# Neural-network predictions for materials that may not exist

We ran ML-HSE06 on Ba3As4O13 (space group P-1) and found that its ε∞ is 2.82.
We ran ML-r²SCAN on Ag alloyed with Ba (T = 650 K) and found that its grain boundary segregation free energy is -1.34 eV.
When the (100) surface of AuCuLi2O2 (space group Fmmm) is calculated with ML-r²SCAN, the E_vac − E_VBM is 4.16 eV.
When Cl on O's site in ScVO4 (space group Pnc2) (in the growth that favours it most) is calculated with ML-r²SCAN with HSE06 band edges (remark: further charges may be stable), the formation energy for EF in the middle of the band gap is 1.10 eV.
We ran ML-r²SCAN+rVV10 with HSE06 band edges on Sc_As in ScAsS3 (space group P21/m) (remark: further charges may be stable) and found that its transition level ε(0/-) measured from the VBM is 1.50 eV.
We ran ML-r²SCAN on SrNi2Zr (space group Pmma) and found that its E_form is -0.21 eV/atom.
We ran ML-rev-vdW-DF2 on Mg3As2O (space group Pmma) and found that its estimated Eg is 0.00 eV.
We ran ML-r²SCANh on PaInSe4 (space group R-3m) and found that its ε∞ is 9.4.
When bilayer VNi2TeSe is calculated with ML-r²SCAN+rVV10 (remark: this method failed a lab check), the energy per unit area required to separate the layers is 0.389 J/m^2.
We ran ML-r²SCAN on a MgGa2 contact to c-BN(001) and found that its interface energy E_int is 3.90 J/m^2.
We ran ML-r²SCAN+rVV10 on a learned potential's paths on migration of the S vacancy in Ba4GeS5 (space group I4) (ion charge: -2, path: the easiest) and found that its Em is 0.95 eV.
When the (30-31) surface of CuCoNbMnSiB (space group P-6m2) is calculated with an ML model of the study of adsorption in HSE06+D4 (starting from r²SCAN's structures), the HSE06-D4 Ead of O is -1.71 eV.
When Cu16Zn3DySi6O26 (space group P3m1) is calculated with ML-HSE06 (remark: 4f levels left out), the estimated Eg is 0.07 eV.
We ran ML-r²SCAN on Ti3N4 (space group P63/m) and found that its me* is 0.84 m₀.
When the BeTi–a-Al2O3 interface is calculated with ML-r²SCAN (remark: a learned potential made the glass), the W_sep (unrelaxed) is 3.61 J/m^2.
When a-Si-Mg-Y-O (cation ratio Si:Mg:Y = 71:16:13) is calculated with ML-r²SCAN (remark: a learned potential made the glass), the formation energy per atom is -3.03 eV/atom.
When the InP–a-Ga0.6Ti0.4O1.7 interface is calculated with ML-r²SCAN with hybrid band edges (remark: a learned potential made the glass; this method failed a lab check), the conduction band offset (Ga0.6Ti0.4O1.7 relative to InP) is 1.60 eV.
When the (301) surface of PbIn (space group Pnma) is calculated with ML-r²SCAN, the work function Φ is 3.87 eV.
We ran ML-r²SCAN with hybrid band edges on the GaN–a-N0.6Si0.4O2.3 interface (remark: a learned potential made the glass; this method failed a lab check) and found that its conduction band offset (N0.6Si0.4O2.3 relative to GaN) is 2.76 eV.
We ran ML-r²SCAN+rVV10 on Mg3Be3Ge4Se10 (space group I-4m2) (at 300 K) and found that its lattice contribution to thermal conductivity in the isotopically pure limit is 4.0 W m-1 K-1.
We ran ML-r²SCAN+rVV10 on Hg3ZnMn3Te8 (space group Immm) and found that its E_form is -0.30 eV/atom.
When O_i in Ti2Ca3O7 (space group I4/mmm) is calculated with ML-r²SCAN with HSE06 band edges (remark: further charges may be stable), the transition level ε(+/0) measured from the VBM is 0.87 eV.
We ran ML-G0W0 with spin-orbit coupling on Mg3B3N5 (space group P-1) and found that its estimated Eg is 4.72 eV.
When amorphous silicon-antimony-selenium (3 at.% Si, 52 at.% Sb and 45 at.% Se) is calculated with ML-r²SCAN with HSE06's shift (remark: a learned potential made the glass; this method failed a lab check), the estimated Tauc gap energy ET is 0.73 eV.